Machine-learning estimates, not calculations

monoclinic HfO2 in P21/c, 1NN complex of Ni at an interstitial site with a single Si atom replacing Hf by estimated HSE06 → Fermi-level-dependent binding energy at mid-gap 1.27 eV
litharge-type SnO, Mg_Sn substitutional defect paired with one Li atom in an interstitial position at nearest-neighbour distance by ML-HSE06 → binding energy for Mg_Sn(-2) + Li_i(+1) → Mg_Sn–Li_i(-1) 0.7 eV
germanium, B_Ge-N_i complex by surrogate HSE06 → complex binding energy for total charge -1 0.65 eV
zinc-blende GaAs in F-43m, Na at a site normally held by Ga with Sn on the Ga sublattice as its nearest neighbour by surrogate HSE06 → binding energy for Na_Ga(-1) + Sn_Ga(+1) → Na_Ga–Sn_Ga(0) 0.37 eV
beta-Ga2O3, Zr on Ga's site next to interstitial C by ML-HSE06 → binding energy, neutral complex from neutral partners 0.25 eV
wurtzite GaN, nearest-neighbour pair of a single Nb atom replacing Ga and a single Fe atom replacing Ga by ML-predicted HSE06 → binding energy of the complex formed via Fe_Ga(0) + Nb_Ga(+1) → Fe_Ga–Nb_Ga(+1) 0.63 eV
bixbyite Y2O3, Fe_Y-V_Y complex by ML-estimated HSE06 → complex binding energy, Fe_Y(+1) + v_Y(+1) → Fe_Y–v_Y(+2) 0.69 eV
HfZrO4 in Pc, Sc at a site normally held by Hf and Ti occupying one Zr site side by side, an ordered alloy by surrogate HSE06 → binding energy of the pair in charge state -1 0.09 eV
zinc-blende SiGe, Ag on Ge's site next to interstitial Cr, an ordered alloy by ML-HSE06 → fixed-charge binding energy for Ag_Ge(-1) + Cr_i(+1) → Ag_Ge–Cr_i(0) 1.47 eV
rutile (TiO2), first-neighbour pair formed by the Mn interstitial and La substituting for Ti by ML-estimated HSE06 → binding energy, neutral complex from neutral partners 2.56 eV
tetragonal SrTiO3, Be_i interstitial beside a boron atom occupying a strontium site by ML-predicted HSE06 → binding energy (Fermi level at the conduction band's bottom) 1.14 eV
monoclinic ZrO2, F_O-Zn_Zr pair by ML-predicted HSE06 → defect-pair binding energy for F_O(+1) + Zn_Zr(0) → F_O–Zn_Zr(+1) 0.45 eV
Si-I, vacancy of Si next to interstitial N by ML-estimated HSE06 → binding energy associated with v_Si(0) + N_i(0) → v_Si–N_i(0) 2.83 eV
corundum (Al2O3), single Al vacancy and Sn occupying one Al site side by side by estimated HSE06 → charge-conserving binding energy for Sn_Al(+1) + v_Al(-1) → Sn_Al–v_Al(0) 1.19 eV
bulk 2H-MoS2, N on S's site next to interstitial K by ML-estimated HSE06 → binding energy (positive if they attract) (N_S(-1) + K_i(+1) → N_S–K_i(0)) 0.71 eV
bixbyite In2O3 in Ia-3, first-neighbour pair formed by Zr at a site normally held by In and B at a site normally held by In by ML-HSE06 → charge-neutral pair binding energy 0.19 eV
zinc-blende AlAs in F-43m, nearest-neighbour pair of the Na interstitial and the Cu_Al substitutional defect by ML-estimated HSE06 → binding energy (positive if they attract) (between neutral defects) 2.33 eV
InGaZnO4 in P2/m, Hf_Ga substitutional defect and a vacant Zn site on neighbouring sites, an ordered alloy by ML-predicted HSE06 → binding energy with the Fermi level at the conduction band's bottom 1.01 eV
wurtzite AlN, tellurium at a nitrogen site next to a chlorine interstitial by estimated HSE06 → energy released by the reaction Te_N(+1) + Cl_i(0) → Te_N–Cl_i(+1) 0.46 eV
4H-SiC in P63mc, N replacing a C atom beside Br substituting for C by surrogate HSE06 → pair binding energy (Br_C(-1) + N_C(+1) → Br_C–N_C(0)) 0.76 eV
rhombohedral LaAlO3 in R-3c, No. 167, complex of the Na interstitial and the vanadium interstitial by estimated HSE06 → complex binding energy (Na(i)[1+] + vanadium(i)[1+] -> (Na(i)–vanadium(i))[2+], isolated defects minus complex) 0.1 eV
α-quartz SiO2 in P3221, V_Si vacancy paired with a C_i interstitial by ML-estimated HSE06 → pair binding energy at total charge -1 6.3 eV
zinc-blende ZnS, As on Zn's site next to Ta on Zn's site by ML-estimated HSE06 → binding energy of the neutral pair 1.56 eV
zinc-blende InP, nearest-neighbour configuration of a single O interstitial and one Hf atom in place of a host In atom by ML-predicted HSE06 → binding energy for E_F pinned at the valence band's top 0.39 eV